CdIn$_{4}$Sb$_{4}$Se (R3m, #160), Sb-on-Se antisite defect, under the most favorable growth conditions for the defect / ML-r2SCAN+rVV10 with HSE06 band edges (remark: further charges may be stable) / formation energy with Fermi level in mid gap 0.25 eV
AlF$_{3}$ (Cmcm, #63), Cu interstitial / an ML model of the study of a defect (r2SCAN, against HSE06's band edges) (remark: further charges may be stable) / defect's formation energy in mid-gap, under the growth that favours it 2.14 eV
Cs$_{2}$Rb$_{2}$CeThU$_{2}$Se$_{12}$ (P-1, #2), vacancy on the Ce sublattice, under the most favorable growth conditions for the defect / ML-r2SCAN+rVV10 with HSE06 band edges (remark: further charges may be stable) / formation energy with Fermi level in mid gap 1.74 eV
GeAsSe (Pnna, #52), H interstitial / an ML model of the study of a defect (r2SCAN+rVV10, against HSE06's band edges) (remark: further charges may be stable) / defect's formation energy in mid-gap, under the growth that favours it 1.41 eV
BaSrAg2Te2F2 (P4mm), Ba on Sr's site, in the growth that favours it most / ML-r2SCAN with HSE06 band edges (remark: further charges may be stable) / formation energy with Fermi level in mid gap 0.02 eV
AgScSe$_{2}$ (P-3m1, #164), Br replacing Se, under the most favorable growth conditions for the defect / ML-r2SCAN with HSE06 band edges (remark: further charges may be stable) / formation energy with Fermi level in mid gap 0.85 eV
CoTe (P6$_{3}$mc, #186), vacancy on the Te sublattice, under the most favorable growth conditions for the defect / ML-r2SCAN+rVV10 with HSE06 band edges (remark: further charges may be stable) / formation energy with Fermi level in mid gap 2.92 eV
Ba$_{2}$SrMoO$_{6}$ (R-3, #148), Sr-on-Ba antisite defect, under the most favorable growth conditions for the defect / ML-r2SCAN with HSE06 band edges (remark: further charges may be stable) / formation energy with Fermi level in mid gap 0.23 eV
BaSr$_{2}$(CO$_{3}$)$_{2}$F$_{2}$ (Cmcm, #63), O-on-F antisite defect, under the most favorable growth conditions for the defect / ML-r2SCAN with HSE06 band edges (remark: further charges may be stable) / formation energy with Fermi level in mid gap 0.53 eV
Bi$_{4}$Ge$_{3}$O$_{12}$ (I-43d, #220), interstitial O, under the most favorable growth conditions for the defect / ML-r2SCAN with HSE06 band edges (remark: further charges may be stable) / formation energy with Fermi level in mid gap 1.35 eV
barium tetragermanate-type BaSi$_{4}$O$_{9}$ (P321, #150), N replacing O, under the most favorable growth conditions for the defect / ML-r2SCAN with HSE06 band edges (remark: further charges may be stable) / formation energy with Fermi level in mid gap 1.67 eV
HgCd$_{3}$Te$_{4}$ (P-4m2, #115), Mn replacing Cd, under the most favorable growth conditions for the defect / ML-r2SCAN+rVV10 with HSE06 band edges (remark: further charges may be stable) / formation energy with Fermi level in mid gap -0.01 eV